These calculated values have been blurred a little, so none is exact.

For Ge/Si0.5625Ge0.3125Sn0.125 on Ge(001), the approximate HSE06 + SOC valence band offset Ev(Ge) − Ev(Si0.5625Ge0.3125Sn0.125) is about 0.25 eV.
The valence band offset Ev(β-Al0.75In0.25GaO3) − Ev(β-AlGaO3) that approximate dielectric-dependent hybrid + SOC assigns to the β-AlxIn1−xGaO3 (x = 0.75)–β-AlGaO3 heterointerface, coherently strained to (010)-oriented β-AlGaO3 (remark: this method failed a lab check: barrier for holes) is 0.2 eV.
Within the approximate HSE06 + SOC approximation, the valence band offset Ev(AlAs0.4375Sb0.5625) − Ev(In0.5625Al0.4375As) for the AlAs1−xSbx (x = 0.5625)–InxAl1−xAs (x = 0.5625) heterointerface, coherently strained to (001)-oriented InP takes the value about 0.18 eV.
Turning to the LaYO3–BaxSr1−xZrO3 (x = 0.5) heterointerface, coherently strained to (001)-oriented Ba0.5Sr0.5ZrO3, the approximate dielectric-dependent hybrid + SOC valence band offset Ev(LaYO3) − Ev(Ba0.5Sr0.5ZrO3) amounts to about 0.16 eV.
